Estimated by a model fitted to DFT

Crystal & Theory & Remark & Separation work [J m⁻²] \\
\hline
I-42m NiSi3P4(102) on P42/nmc HfO2(100) & ML-r2SCAN+rVV10 & - & 1.73 \\
trigonal SiO$_{2}$(01$\bar{1}$1)/trigonal GeO$_{2}$(01$\bar{1}$1) stack & ML-r2SCAN+rVV10 & - & 2.82 \\
Mo$_{5}$Si$_{3}$(100)/SnO$_{2}$(100) stack & ML-r2SCAN+rVV10 & this method failed a lab check: work of separation & 2.92 \\
Rh$_{2}$P(110)/PaAs$_{2}$(001) stack & ML-r2SCAN+rVV10 & - & 2.16 \\
NbAs(001)/V$_{2}$C(110) stack & ML-r2SCAN+rVV10 & - & 4.72 \\
Ba$_{2}$MgWO$_{6}$(111)/Al$_{4}$C$_{3}$(0001) stack & ML-r2SCAN+rVV10 & - & 1.11 \\
Fm-3m Al(111) on Pnma Ca2GeO4(100) & ML-r2SCAN+rVV10 & this method failed a lab check: work of separation & 0.74 \\
Im-3m Ra(100) on P41212 SiO2(001) & ML-r2SCAN+rVV10 & this method failed a lab check: work of separation & 2.99 \\
YbIn(110)/TlCl(100) stack & ML-r2SCAN+rVV10 & this method failed a lab check: work of separation & 0.77 \\
TaC(100)/Rh$_{2}$S$_{3}$(100) stack & ML-r2SCAN+rVV10 & this method failed a lab check: work of separation & 1.48 \\
Cmcm ScGe(001) on P-3m1 Ta2C(10-10) & ML-r2SCAN+rVV10 & - & 3.54 \\
V$_{8}$N(110)/PdSe$_{2}$(001) stack & ML-r2SCAN+rVV10 & this method failed a lab check: work of separation & 3.58 \\